Neural-network predictions for real and hypothetical materials (not first-principles results).

With ML-r2SCAN, we obtain for Ba3Sr3Ga4Se12O36 (C2/c) a cohesive energy with spin-orbit coupling of 4.33 eV/atom.

Calculations on Sc3Ni8Ge (R3m, #160) with ML-r2SCAN yield an elastic constant (C12) of 121 GPa.

Calculations on Ba3Al2Si4 (C2/m, #12) with ML-r2SCAN yield an elastic constant (C12) of 28 GPa.

Calculations on Sr3Cu2Hf3 (P-62m) with ML-r2SCAN yield a daylight through a 10 nm film of 32.2 %.

Calculations on Lu3NTe3 (P21/c, #14) with ML-r²SCAN+rVV10 yield a gap slope with pressure of -56 meV/GPa.

With ML-r²SCAN+rVV10, we obtain for C14H24O2 (P21) an electron density of states mass of 5.8 m_e.

With ML-r2SCAN, we obtain for La4Ga10Fe2Ni3Pt (P4mm, #99) a largest spin moment within a sphere of 2.59 μB.

Calculations on LiAl(TiN2)2 (Pbcn, #60) with ML-r2SCAN yield a strongest infrared line of 229 cm-1.